# Approximate values from a learned model (not calculations)

* Na₂VO₂(AsO₄) (C2/m, No. 12): ML-r2SCAN clamped-ion permittivity ε∞ computed with the r2SCAN functional 3.03
* Na₄Ni₇P₆W₃O₃₄ (P1̄, No. 2): ML-r²SCAN+U formation energy per atom -2.10 eV/atom
* Mg₂Mo₃O₈ (P6₃mc, No. 186), Cl_{O}: ML-HSE06 (remark: further charges may be stable) (0/1+) charge transition level above the VBM 1.91 eV
* Y (0001)/MnP-type NiSi (210) interface: ML-r²SCAN+rVV10 (remark: this method failed a lab check) work of separation 3.49 J/m²
* MnCoSn (Cmcm, No. 63), (110) face: ML-r2SCAN workfunction 4.39 eV
* Ba₂AsKO₅ (Cmc2₁, No. 36), N_{O}: ML-HSE06 (remark: further charges may be stable) (1-/0) charge transition level above the VBM 2.06 eV
* bilayer CuC4H2O4(H2O)2: ML-r²SCAN+rVV10 (remark: this method failed a lab check) work of separation 0.452 J/m²
* Na2AuSb (Cmcm), Si on Sb's site: ML-r²SCAN+rVV10 with HSE06 band edges (remark: further charges may be stable) (0/1+) charge transition level above the VBM 0.04 eV